Surrogate-model predictions

When a defect pair of a Sr dopant on a Hf site and a Lu dopant on a Hf site in orthorhombic HfO<sub>2</sub> [Pca2<sub>1</sub>, no. 29] is calculated with ML-HSE06, the association energy for neutral pair from neutral constituents (positive if bound) is 0.54 eV.
When B on Ga's site next to interstitial Fe in zinc-blende GaAs [F-43m] is calculated with ML-predicted HSE06, the association energy for neutral pair from neutral constituents (positive if bound) is 0.12 eV.
We ran ML-estimated HSE06 on a defect pair of a Ca dopant on a Ti site and a C dopant on an O site in antiferrodistortive SrTiO<sub>3</sub> and found that its association energy for C<sub>O</sub><sup>+6</sup> + Ca<sub>Ti</sub><sup>-2</sup> ⇌ (C<sub>O</sub>–Ca<sub>Ti</sub>)<sup>+4</sup> (positive if bound) is 1.08 eV.
We ran surrogate HSE06 on a defect pair of a Hf dopant on a Ge site and a Be dopant on a Ge site in hexagonal GeO<sub>2</sub> and found that its association energy for neutral pair from neutral constituents (positive if bound) is 0.8 eV.
We ran ML-predicted HSE06 on B on N's site next to interstitial Li in h-BN [P63/mmc] and found that its association energy for B<sub>N</sub><sup>0</sup> + Li<sub>i</sub><sup>+1</sup> ⇌ (B<sub>N</sub>–Li<sub>i</sub>)<sup>+1</sup> (positive if bound) is 0.31 eV.
We ran ML-predicted HSE06 on Pd on Si's site next to interstitial Li in zinc-blende SiGe [F-43m] (an ordered alloy) and found that its association energy for Pd<sub>Si</sub><sup>-1</sup> + Li<sub>i</sub><sup>+1</sup> ⇌ (Pd<sub>Si</sub>–Li<sub>i</sub>)<sup>0</sup> (positive if bound) is 0.56 eV.
When a defect pair of a Hf dopant on a Mg site and an Al dopant on a Mg site in cubic MgO [Fm-3m, no. 225] is calculated with surrogate HSE06, the association energy for neutral pair from neutral constituents (positive if bound) is 0.39 eV.
We ran ML-HSE06 on Hf on Ga's site next to Ti on Zn's site in InGaZnO4 [P2/m] (an ordered alloy) and found that its association energy for E<sub>F</sub> at midgap (positive if bound) is -0.44 eV.